According to ML-r2SCAN+rVV10, the PdF2 bilayer (remark: this method failed a lab check) has a reversible work of separation per unit interface area of 0.348 J/m^2.
According to ML-r2SCAN+rVV10, the Bi2SeS2 bilayer (remark: this method failed a lab check) has a reversible work of separation per unit interface area of 0.273 J/m^2.
According to ML-r2SCAN+rVV10, bilayer HfTiTe4 (remark: this method failed a lab check) has a reversible work of separation per unit interface area of 0.338 J/m^2.
According to ML-r2SCAN+rVV10, the GePS3 bilayer (remark: this method failed a lab check) has a reversible work of separation per unit interface area of 0.248 J/m^2.